Surrogate-model predictions

At the estimated r2SCAN+rVV10 level, hexagonal Zr (101̄0) on monoclinic ZnWO₄ (010) (remark: this method failed a lab check: work of separation) shows an ideal work of separation (W_sep) of 2.54 J/m2. At the estimated r2SCAN+rVV10 level, cubic VH₂ (110) on tetragonal PdHg (111) shows an ideal work of separation (W_sep) of 2.3 J/m2. At the estimated r2SCAN+rVV10 level, Pm-3n Nb3Ge(111) on P21/c TaON(100) (remark: this method failed a lab check: work of separation) shows an ideal work of separation (W_sep) of 2.19 J/m2. According to estimated r2SCAN+rVV10, Ag (001) on top of MoSi₂ (110) (molybdenum disilicide type) (remark: this method has passed no lab check, and failed one on pairs that react) has a separation work of 2.23 J/m2. According to estimated r2SCAN+rVV10, Ca(001) on Si3N4(10−10) (α-silicon nitride structure) (remark: this method failed its lab check) has a separation work of 2.82 J/m2. At the estimated r2SCAN+rVV10 level, R-3m As(0001) on I4/mmm Rb2CaH4(001) (remark: this method failed a lab check: work of separation) shows an ideal work of separation (W_sep) of 0.25 J/m2. According to estimated r2SCAN+rVV10, R-3m BaTiF6(10-10) on Fd-3m MgSc2S4(100) has an ideal work of separation (W_sep) of 0.74 J/m2. At the estimated r2SCAN+rVV10 level, cubic Pd₃Sn (111) on rhombohedral Sb (0001) shows an ideal work of separation (W_sep) of 1.32 J/m2. According to estimated r2SCAN+rVV10, tetragonal BiOBr (001) on monoclinic NdS₂ (010) has an ideal work of separation (W_sep) of 0.43 J/m2. According to estimated r2SCAN+rVV10, Pm-3m TiTc(100) on I41/amd Mo2N(001) has an ideal work of separation (W_sep) of 6.18 J/m2. At the estimated r2SCAN+rVV10 level, cubic HoRh (100) on cubic V₃Sb (110) shows an ideal work of separation (W_sep) of 4.97 J/m2. According to estimated r2SCAN+rVV10, cubic LaZn (110) on orthorhombic CsS (010) (remark: this method failed a lab check: work of separation) has an ideal work of separation (W_sep) of 1.14 J/m2. According to estimated r2SCAN+rVV10, cubic Ag (100) on cubic LuPd (110) has an ideal work of separation (W_sep) of 2.48 J/m2. At the estimated r2SCAN+rVV10 level, R-3m Bi(01-12) on R-3 ZnPtF6(12-32) (remark: this method failed a lab check: work of separation) shows an ideal work of separation (W_sep) of 0.67 J/m2. According to estimated r2SCAN+rVV10, cubic LaRh₂ (110) on cubic LaRu₂ (110) has an ideal work of separation (W_sep) of 3.74 J/m2. At the estimated r2SCAN+rVV10 level, Pt3Sn(111) on WSi-ended W5Si3(110) (W5Si3 structure) (remark: this method has passed no lab check, and failed one on pairs that react) shows a separation work of 3.97 J/m2. According to estimated r2SCAN+rVV10, rhombohedral Bi₂GeTe₄ (0001) on orthorhombic PtF₄ (100) has an ideal work of separation (W_sep) of 0.77 J/m2. At the estimated r2SCAN+rVV10 level, hexagonal Hf (101̄0) on tetragonal BaHI (001) (remark: this method failed a lab check: work of separation) shows an ideal work of separation (W_sep) of 0.64 J/m2. At the estimated r2SCAN+rVV10 level, Pm-3m FeCo(110) on R-3m Cs2O(0001) (remark: this method failed a lab check: work of separation) shows an ideal work of separation (W_sep) of 0.6 J/m2. At the estimated r2SCAN+rVV10 level, tetragonal CuAl₂ (110) on tetragonal Ca₃BN₃ (110) (remark: this method failed a lab check: work of separation) shows an ideal work of separation (W_sep) of 1.9 J/m2. According to estimated r2SCAN+rVV10, hexagonal Sc₅Ge₃ (101̄0) on tetragonal CuAlS₂ (101) (remark: this method failed a lab check: work of separation) has an ideal work of separation (W_sep) of 1.85 J/m2. According to estimated r2SCAN+rVV10, orthorhombic NiSi (001) on orthorhombic Cr₃C (001) has an ideal work of separation (W_sep) of 4.98 J/m2. At the estimated r2SCAN+rVV10 level, orthorhombic PdGe (011) on trigonal SrGeTeO₆ (112̄2) (remark: this method failed a lab check: work of separation) shows an ideal work of separation (W_sep) of 1.27 J/m2. At the estimated r2SCAN+rVV10 level, P6/mmm AlB2(0001) on I-42d CuGaSe2(101) (remark: this method failed a lab check: work of separation) shows an ideal work of separation (W_sep) of 1.24 J/m2. At the estimated r2SCAN+rVV10 level, hexagonal Os (0001) on cubic BaSnO₃ (100) (remark: this method failed a lab check: work of separation) shows an ideal work of separation (W_sep) of 2.31 J/m2. At the estimated r2SCAN+rVV10 level, cubic YNi₂ (111) on hexagonal C (0001) shows an ideal work of separation (W_sep) of 1.57 J/m2. According to estimated r2SCAN+rVV10, orthorhombic Zr₃AlN (010) on hexagonal Ti₂InN (101̄0) has an ideal work of separation (W_sep) of 2.06 J/m2. According to estimated r2SCAN+rVV10, Pm-3m TiRu(100) on I4/m Nb4N5(001) has an ideal work of separation (W_sep) of 4.99 J/m2. According to estimated r2SCAN+rVV10, cubic LaH₂ (111) on cubic LaMg₂ (111) has an ideal work of separation (W_sep) of 1.23 J/m2. At the estimated r2SCAN+rVV10 level, tetragonal HfO₂ (100) on cubic Mg₂Si (110) shows an ideal work of separation (W_sep) of 1.61 J/m2. According to estimated r2SCAN+rVV10, cubic Nb₃Au (111) on cubic Ni (111) has an ideal work of separation (W_sep) of 4.08 J/m2. According to estimated r2SCAN+rVV10, cubic Au (110) on cubic LuRh₂ (110) has an ideal work of separation (W_sep) of 3.61 J/m2.